Surrogate-model predictions for real and hypothetical materials:

crystal & space group & case & method & remark & result \\
\hline
Ag2GaAlTe4 & I-4 & - & ML-DFT-r2SCAN & without LO-TO splitting & highest Γ-point phonon frequency 301 1/cm \\
O4 Sn1 Ti2 & P2$_{1}$, monoclinic & - & ML-DFT-HSE06 & - & predicted E$_{g}$ 0.33 eV \\
Ta2RhIrSn2 & Pm & - & ML-DFT-r2SCAN & - & average electron effective mass 0.40 mₑ \\
In$_{0.5}$Al$_{0.125}$Ga$_{0.375}$Sb/Ga$_{0.6875}$In$_{0.3125}$P heterostructure (substrate: AlAs$_{0.25}$Sb$_{0.75}$(001)) & - & - & ML-HSE06 with spin–orbit coupling & this method failed a lab check & barrier height for electrons going from In$_{0.5}$Al$_{0.125}$Ga$_{0.375}$Sb to In$_{0.3125}$Ga$_{0.6875}$P -0.40 eV \\
a-Ge$_{12}$Se$_{88}$ & - & - & ML-r2SCAN+D3 & a learned potential made the glass & formation energy per atom -0.01 eV atom⁻¹ \\
HfN contact to InP(100) & - & - & ML-r2SCAN with HSE06 band edges & this method failed a lab check & Schottky barrier to the conduction band 0.35 eV \\
a-Ge$_{47}$As$_{28}$Se$_{25}$ & - & - & ML-r2SCAN+rVV10 & a learned potential made the glass & ρ 4.92 g/cm^3 \\
Ag1 H6 K2 Rh1 & P-3m1, trigonal & - & ML-DFT-r2SCAN & - & predicted E$_{g}$ 2.54 eV \\
K6 Mg1 O4 & P6$_{3}$mc, hexagonal & at T = 300 K & ML-DFT-r2SCAN & - & k$_{L}$ (no isotope scattering) 1.84 W/(m K) \\
amorphous 54MgO·46TiO$_{2}$ & - & - & ML-DFT-r2SCAN & a learned potential made the glass & total dielectric constant (electronic + ionic) 18.7 \\
tetragonal LaOCl(001)/CdGa$_{2}$O$_{4}$(100) [Fd-3m] & - & - & ML-r2SCAN+rVV10 & this method failed a lab check & separation work 1.28 J/m² \\
Ba2 Be1 O7 Si2 & P-42$_{1}$m, tetragonal & - & ML-DFT-r2SCAN & - & total (electronic + ionic) dielectric constant 8.3 \\